CaF6Gd4KO5Y in P3 by ML-HSE -> predicted band gap 1.4 eV
Ba3Zn2(BO3)3I in Pnma by ML-HSE -> predicted band gap 5.1 eV
Ba2CoFNa2O5ScSeSr2Te in P4/nmm by ML-HSE06+D3 -> predicted band gap 2.5 eV
C30H24CoN4O8 in P-1 by ML-HSE -> predicted band gap 3.1 eV
Ag6Cl12Ru in R-3 by ML-HSE -> predicted band gap 0.0 eV
AgBiOTe in P4/nmm by ML-HSE -> predicted band gap 0.7 eV
Li6TaNbO8 in P1 by ML-GW (G₀W₀@r2SCAN) -> predicted band gap 6.3 eV
Sr2Sc2Se5 in C2/c by ML-HSE -> predicted band gap 2.2 eV
Ge2Cu2HfO4Se2 in I4/mmm by ML-HSE -> predicted band gap 0.0 eV
Ca2I2Po in R-3m by ML-HSE06+D3 -> predicted band gap 2.9 eV
Mg3Tl6Zn3Rh9O26 in R-3m by ML-HSE -> predicted band gap 0.0 eV
Cd4MgS5 in R3m by ML-HSE06+D3 -> predicted band gap 2.5 eV
CoO6Pd2 in P-31m by ML-HSE -> predicted band gap 2.2 eV
Rb3CrBr4F2 in C2/c by ML-HSE -> predicted band gap 3.7 eV
S4Se2Si3 in Ibam by ML-HSE -> predicted band gap 3.2 eV
HfO9Si3Tl2 in P21 by ML-HSE -> predicted band gap 4.7 eV
La7Sb24VO72 in P1 by ML-HSE -> predicted band gap 2.4 eV
B4BiO12Y3 in R3 by ML-DD-r2SCANH with spin-orbit coupling -> predicted band gap 6.2 eV
Ge7Si2Sn in I-42m by ML-DD-r2SCANH with spin-orbit coupling -> predicted band gap 0.7 eV
Br6LaNaRb2 in P21/c by ML-HSE -> predicted band gap 5.8 eV
As2Ga2Sn in R-3m by ML-GW (G₀W₀@HSE06) -> predicted band gap 0.3 eV
AlFO5Si2 in P-1 by ML-HSE -> predicted band gap 7.4 eV
N4Pu2RaZn in Cmcm by ML-HSE -> predicted band gap 1.0 eV
CaSi2O4 in P-1 by ML-HSE -> predicted band gap 4.0 eV
MoCuGe in P63/mmc by ML-HSE -> predicted band gap 0.0 eV
Bi2InNb9Te9 in P3m1 by ML-HSE -> predicted band gap 0.0 eV
Ag3GaIn4La2 in Pc by ML-HSE -> predicted band gap 0.0 eV
Cd2S6ScW in C2/m by ML-HSE -> predicted band gap 0.8 eV
Br4Cs5Fr5I6O30 in P-1 by ML-HSE -> predicted band gap 4.3 eV
BaCeSb2 in R-3m by ML-HSE -> predicted band gap 0.7 eV
Br3NdY in C2/m by ML-HSE (remark: 4f levels left out) -> predicted band gap 1.0 eV
BaSrHf2N4 in R3m by ML-QSGW -> predicted band gap 1.7 eV